Read every value below as a machine-learned estimate of what the stated method would give, not as a calculation or measurement. Some random noise has been added.

In this work, the binding energy of the complex (positive = bound) for neutral pair from neutral constituents for a Li-for-Zn substitution complexed with interstitial Al in cubic zinc selenide at the surrogate HSE06 hybrid DFT level is 3.3 eV.
Note on a pair made of antimony at the oxygen position and tellurium at the oxygen position in α-quartz GeO$_2$: binding energy (positive if they attract) (between neutral defects) with surrogate HSE06 hybrid DFT is 0.5 eV.
With surrogate HSE06 hybrid DFT, the binding energy Eb (energy cost of separating the pair) for neutral defects for the V_Al-Ti_Al complex in rhombohedral perovskite lanthanum aluminate is 3.8 eV.
According to surrogate HSE06 hybrid DFT, the binding energy E_b (neutral defects, energy released on pairing) for F_i-As_Zn in ZnTe (zinc telluride) equals about 2.5 eV.
If surrogate HSE06 hybrid DFT is used for the Ba–Mo complex (Ba_B–Mo_i) in c-BN, the resulting binding energy (positive if they attract) (between neutral defects) is 5.6 eV.
